formula  symmetry  functional  result
BeBAsS  R3m, rhombohedral  ML-r2SCAN  clamped-ion permittivity ε∞ computed with the r2SCAN functional 7.39
MnMgF₆  R3̄, rhombohedral  ML-HSE06  estimated VBM–CBM gap 5.24 eV